Machine-learning estimates, not calculations

With estimated HSE, we obtain for the vacancy–copper complex (v_Si–Cu_i) in diamond cubic elemental silicon a pairing energy ((v_Si–Cu_i)[+1] formed from v_Si[0] + Cu_i[+1], > 0 is attractive) of 1.22 eV.

Calculations on Br on As's site next to N on As's site in cubic AlAs with surrogate HSE yield a pairing energy (neutral pair from neutral constituents, > 0 is attractive) of 0.36 eV.

With surrogate HSE, we obtain for the sodium–lithium complex (Na_Ga–Li_i) in wurtzite gallium mononitride in No. 186 a pairing energy ((Na_Ga–Li_i)[0] formed from Na_Ga[-1] + Li_i[+1], > 0 is attractive) of 0.93 eV.

Calculations on interstitial K next to interstitial Li in beta-Si3N4 in P63/m with surrogate HSE yield a pairing energy ((K_i–Li_i)[-2] formed from K_i[-1] + Li_i[-1], > 0 is attractive) of 0.21 eV.

Calculations on the aluminum–barium complex (Al_Zr–Ba_Zr) in m-zirconium(IV) oxide with ML-estimated HSE (remark: shallow levels aren't counted) yield a (0/-1) acceptor level above the valence band of 0.91 eV.

Calculations on Cl on C's site next to interstitial vanadium (V, which isn't a vacancy) in 4H-SiC in P63mc with ML-estimated HSE yield a pairing energy (neutral pair from neutral constituents, > 0 is attractive) of 1.83 eV.

Calculations on the strontium–nitrogen complex (Sr_W–N_i) in 2H-tungsten(IV) selenide with ML-estimated HSE yield a pairing energy (neutral pair from neutral constituents, > 0 is attractive) of 1.88 eV.

Calculations on argon diffusing interstitially in ordered crystalline indium gallium zinc oxide in No. 10 (q=0) with ML-estimated r²SCAN yield a migration barrier of 0.98 eV.

With surrogate HSE, we obtain for interstitial H next to interstitial N in zinc-blende GaAs in F-43m a pairing energy (Fermi energy at the valence band edge, > 0 is attractive) of 0.94 eV.

With estimated HSE, we obtain for the copper–tantalum complex (Cu_Ga–Ta_Ga) in beta-gallium sesquioxide in No. 12 (remark: shallow levels aren't counted) a (+2/+1) double donor level above the valence band of 0.95 eV.

With surrogate HSE, we obtain for the boron–chromium complex (B_Ti–Cr_i) in anatase (titanium(IV) oxide) (remark: shallow levels aren't counted) a (+5/+3) transition level above the valence band of 1.29 eV.

Calculations on the potassium–nitrogen complex (K_Hf–N_O) in monoclinic hafnium(IV) oxide with ML-predicted HSE (remark: shallow levels aren't counted) yield a (0/-2) transition level above the valence band of 2.53 eV.

With ML-predicted HSE, we obtain for the zirconium–beryllium complex (Zr_Al–Be_i) in w-aluminium nitride (remark: shallow levels aren't counted) a (+3/+1) transition level above the valence band of 2.91 eV.

Calculations on interstitial Cr next to interstitial H in zinc-blende ZnS in F-43m with ML-HSE yield a pairing energy (neutral pair from neutral constituents, > 0 is attractive) of 1.92 eV.

Calculations on the gallium–sodium complex (Ga_Si–Na_Si) in zinc blende SiGe (chemically ordered alloy) with ML-estimated HSE (remark: shallow levels aren't counted) yield a (0/-1) acceptor level below the conduction band of 0.85 eV.

Calculations on molybdenum diffusing interstitially in wurtzite zinc monoxide in No. 186 (q=+2) with surrogate r²SCAN yield a migration barrier of 1.05 eV.

With surrogate HSE, we obtain for the germanium–phosphorus complex (Ge_In–P_O) in cubic diindium trioxide a pairing energy ((Ge_In–P_O)[+2] formed from Ge_In[+1] + P_O[+1], > 0 is attractive) of 0.76 eV.

With estimated HSE, we obtain for ruthenium diffusing interstitially in zinc blende gallium monophosphide in No. 216 (q=+2) a migration barrier of 1.39 eV.

With ML-estimated HSE, we obtain for Ag on Ge's site next to Mg on Ge's site in rutile GeO2 in P42/mnm (remark: shallow levels aren't counted) a (-1/-2) double acceptor level above the valence band of 1.5 eV.

Calculations on Mg on Sn's site next to N on O's site in rutile SnO2 in P42/mnm with estimated HSE yield a pairing energy ((Mg_Sn–N_O)[+2] formed from Mg_Sn[0] + N_O[+2], > 0 is attractive) of 3.76 eV.

With estimated r²SCAN, we obtain for Ga migration by the interstitial mechanism in Ge in Fd-3m (diamond-cubic, charge 0) a migration barrier of 0.86 eV.

With surrogate HSE, we obtain for the indium–yttrium complex (In_Al–Y_Al) in alpha-aluminum(III) oxide (remark: shallow levels aren't counted) a (+1/0) donor level above the valence band of 0.51 eV.

With ML-predicted HSE, we obtain for the lutetium–vacancy complex (Lu_Mo–v_Mo) in molybdenite (moly disulfide) in No. 194 (remark: shallow levels aren't counted) a (0/-1) acceptor level below the conduction band of 1.36 eV.

With ML-HSE, we obtain for the carbon–lithium complex (C_Al–Li_La) in rhombohedral perovskite lanthanum aluminium oxide (remark: shallow levels aren't counted) a (+3/+2) triple donor level above the valence band of 0.21 eV.